Estimated by a model fitted to DFT

- monoclinic HfO2, Al on Hf's site next to interstitial Ni: estimated HSE06 binding energy of the neutral pair 3.66 eV